# Output of a DFT surrogate for known or invented materials

Rb₂GaBiS₄ in I4/m, Rb monovacancy / ML-r2SCAN with HSE06 band edges (remark: further charges may be stable) / (0/1−) CTL above the VBM: 0.44 eV
TiO2 in I41/amd, Pt on Ti's site / ML-HSE (remark: further charges may be stable) / (0/1−) CTL above the VBM: 3.17 eV
Ca₃AlP₃ in Cmce, P monovacancy / ML-DD-RSH-CAM (remark: further charges may be stable) / (0/1−) CTL above the VBM: 2.10 eV
DyPtSb in F-43m, Sn substituting for Sb / ML-r2SCAN with HSE06 band edges (remark: further charges may be stable; 4f levels left out) / (0/1−) CTL above the VBM: 0.01 eV
RbMgGaF6 in Imma, Sr on Rb's site / ML-HSE (remark: further charges may be stable) / (0/1−) CTL above the VBM: 7.28 eV
K₃VO₃S in P2₁/m, H interstitial / ML-r2SCAN with HSE06 band edges (remark: further charges may be stable) / (0/1−) CTL above the VBM: 3.64 eV
Ca₂YBiO₆ in R-3, O monovacancy / ML-HSE (remark: further charges may be stable) / (0/1−) CTL above the VBM: 3.30 eV
FeSi₄As₄ in P1, Ge substituting for As / ML-r2SCAN with HSE06 band edges (remark: further charges may be stable) / (0/1−) CTL above the VBM: 0.79 eV
Ba2ZnBiP in P21/m, Ba vacancy / ML-r2SCAN+rVV10 with HSE06 band edges (remark: further charges may be stable) / (0/1−) CTL above the VBM: 0.00 eV
TiS2 in R-3m, B on Ti's site / ML-HSE (remark: further charges may be stable) / (0/1−) CTL above the VBM: 0.02 eV
Cs₂TeSe₂ in Cmc2₁, Te monovacancy / ML-HSE (remark: further charges may be stable) / (0/1−) CTL above the VBM: 1.21 eV
Mg4Si6O6N6Te in P-43m, N vacancy / ML-r2SCAN with HSE06 band edges (remark: further charges may be stable) / (0/1−) CTL above the VBM: 3.60 eV
ZnTe in F-43m, Te on Zn's site / ML-HSE (remark: further charges may be stable) / (0/1−) CTL above the VBM: 1.44 eV
PdZr₂S₄ in Cm, Pd-on-S antisite defect / ML-r2SCAN with HSE06 band edges (remark: further charges may be stable) / (0/1−) CTL above the VBM: 0.67 eV
ordered CuBSe₀.₅S₁.₅ in C2, P substituting for Se / ML-r2SCAN with HSE06 band edges (remark: further charges may be stable) / (0/1−) CTL above the VBM: 0.65 eV
ordered BaSe₀.₈S₀.₂ in Immm, K substituting for Ba / ML-r2SCAN+rVV10 with HSE06 band edges (remark: further charges may be stable) / (0/1−) CTL above the VBM: 0.34 eV